Neural-network predictions for possibly hypothetical materials (not first-principles results).

## junction between CdSe and In$_{0.125}$Al$_{0.875}$As$_{0.5}$Sb$_{0.5}$, coherently strained to (110)-oriented GaSb
ML-HSE06+SOC results
remark: this method failed a lab check
conduction band step from CdSe to In$_{0.125}$Al$_{0.875}$As$_{0.5}$Sb$_{0.5}$: 1.1 eV

## Al0.8125Ga0.1875P/In0.125Ga0.875As0.9375P0.0625 on GaP0.625Sb0.375(001)
ML-HSE06+SOC results
remark: this method failed a lab check
conduction band step from Al$_{0.8125}$Ga$_{0.1875}$P to In$_{0.125}$Ga$_{0.875}$As$_{0.9375}$P$_{0.0625}$: 0.1 eV